Estimates, from a fitted model

Columns: ML-estimated energy of formation [eV/atom]; ML-estimated Vickers hardness H_V [GPa]; ML-estimated room-temperature thermal conductivity [W/(m K)]; ML-estimated polycrystalline bulk modulus [GPa]
Cd2Fe4Co2P2O15, -1.9, 6.5, 3.23, 127
Ir2O, -0.07, 7.6, 43.1, 288
Zn4Nd, -0.37, 3.4, 19.2, 74
Ga2Pt2O7, -1.3, 15, 16.8, 246
DyP5, -0.64, 5.9, 4.42, 65
CoGdO3, -2.6, 11, 5.6, 177
MoCo2, -0.03, 9, 19.6, 246
Co0.05Pt0.95Se1.97, -0.35, 1.6, 3.76, 51
BrF, -0.58, 0.75, 1.32, 9.6
BaCr2Se4, -1.2, 2.7, 1.47, 55
cobalt(II) hydride (CoH2), 0.03, 4.5, 24.9, 145
PtAu, 0.03, 1.2, 124, 227
Ti2RuRh, -0.77, 5.6, 30.7, 210
NaTiNO, -2.0, 6.5, 5.6, 101
P63/mmc IrRu4, -0.02, 3.7, 86, 322
O6PbSr2Ti, -2.7, 7.2, 2.62, 143
FeSb2W2O10, -1.9, 5.0, 1.88, 80
S6Te2Ti, -0.49, 1.4, 1.27, 23.0
B2Ba4IN10, -0.9, 3.2, 1.82, 42.5
SeC, 0.64, 1.3, 6.1, 6.6
Zr3Ge2, -0.9, 7.7, 14.6, 126
P63/mmc Cr2Sn, 0.05, 4.0, 5.9, 113
Sm3HoTc6O27, -2.2, 3.8, 1.95, 51
HgTeO4, -0.9, 3.7, 4.00, 113
GaTe0.1S1.23, -1.0, 3.6, 1.95, 40.8
Fe0.85Ni0.15Pd, -0.12, 2.8, 63, 174
CsScF4, -3.9, 2.1, 1.88, 40.8
silver hexafluorogermanate (Ag2GeF6), -2.0, 1.5, 1.11, 42.1
Sr3Bi2, -1.0, 1.2, 1.02, 33.6
NaAg2Te2, -0.40, 0.62, 2.18, 35.6
GePt2, -0.39, 4.1, 67, 198
As3C2, 0.62, 4.5, 13.0, 21.0